ML estimates for known or invented materials:

crystal, functional, mass per unit volume [g cm⁻³]
amorphous As49Ge7Se28Te16, an ML model of a learned potential, 4.6